Estimates, from a fitted model

Columns: ML-estimated band gap [eV]; ML-estimated room-temperature thermal conductivity [W/(cm K)]
silver lanthanum oxide AgLaO2 | 3.6 0.0475
MoS1.8Te0.2 | 1.6 0.245
thallium copper iodide Tl4CuI6 | 2.2 0.00301
TaCu6SiS8 | 2.3 0.0190
cesium thulium cadmium selenide CsTmCdSe3 (space group Cmcm, orthorhombic) | 2.5 0.0082
FeSbS2Cl | 1.3 0.0140
silver sodium molybdenum oxide Ag1.84Na0.16MoO4 | 3.2 0.0078
BaTb2O4 | 4.7 0.0198
silver tin mercury sulfide Ag2Sn2Hg3S8 | 1.7 0.0056
Cs3Sb2Cl3.6I5.4 | 2.3 0.00301
lead barium titanium oxide Pb0.92Ba0.08TiO3 | 3.6 0.0228
barium tin telluride BaSn2Te3 | 0.72 0.0081
In2SiAg2Te6 | 1.2 0.0057
CuRb(AsSe4)2 | 1.4 0.0083
terbium yttrium oxide TbYO3 | 5.4 0.0312
sodium lithium samarium fluoride NaLiSm2F8 | 10.1 0.0282
cerium thulium selenide CeTmSe3 | 1.1 0.0096
AlO8Ta4 (space group F-43m, cubic) | 0.74 0.0473
Si0.06W0.94Se2 | 1.6 0.185
lutetium silver telluride LuAgTe2 | 1.2 0.0095
potassium cesium iodide K0.9Cs0.1I | 5.8 0.0155
Sc2Ag2WO7 | 3.0 0.0167
Na3PrZn2GeO7 | 3.7 0.0188
barium magnesium fluoride Ba2Mg3F10 | 9.8 0.0232
LiAlZn2Cl2O3 (space group R32, rhombohedral) | 6.0 0.0294
manganese copper bismuth sulfide Mn2Cu10Bi4S13 (space group I-43m, cubic) | 1.1 0.0072
Ag2Zn3(PbS4)2 | 1.6 0.0092
barium iridium ruthenium oxide Ba3Ir0.85Ru0.15O6 | 0.8 0.0153
rubidium terbium strontium selenide RbTbSrSe3 | 3.0 0.0167
Zn5.76Cd0.24P7 | 1.3 0.0223
ZnGa2OSe3 (space group P1, triclinic) | 2.7 0.0232
Cs2AgI1.41BiBr4.59 | 2.2 0.00306